A fitted model's guesses

The (100) surface of C12H32Au2Cl8N2O6 [P-1] (from the bulk band edges) was studied in ML-r2SCAN+rVV10, where its ionisation energy equals 6.77 eV.